# Machine-learning estimates for possibly hypothetical materials

an ML model of a dielectric-dependent hybrid + spin-orbit coupling run on β-Al1.5In0.25Ga0.25O3/β-Al0.75Ga1.25O3, strained to β-In0.25Ga1.75O3 (010) (remark: this method failed a lab check) finished: conduction band offset (β-Al0.75Ga1.25O3 relative to β-Al1.5In0.25Ga0.25O3) = -0.2 eV
an ML model of a dielectric-dependent hybrid + spin-orbit coupling run on KTaO3/LaScO3, strained to BaTiO3 (001) (remark: this method failed a lab check) finished: conduction band offset (LaScO3 relative to KTaO3) = 2.6 eV
an ML model of a dielectric-dependent hybrid + spin-orbit coupling run on LaGaO3/KTa0.5Nb0.5O3, strained to AgNbO3 (001) (remark: this method failed a lab check) finished: conduction band offset (KTa0.5Nb0.5O3 relative to LaGaO3) = -2.4 eV
an ML model of a dielectric-dependent hybrid + spin-orbit coupling run on LaInO3/KNbO3, strained to KTaO3 (001) (remark: this method failed a lab check) finished: conduction band offset (KNbO3 relative to LaInO3) = -2.2 eV